Surrogate-model predictions

| Formula | System | Method | Pairing energy for Mg_Ga[0] + Sr_Ga[0] → (Mg_Ga–Sr_Ga)[0] (isolated defects minus complex) [eV] |
|---|---|---|---|
| monoclinic gallium oxide | Sr–Mg defect pair (Sr_Ga–Mg_Ga) | ML-hybrid DFT (HSE06) | 0.64 |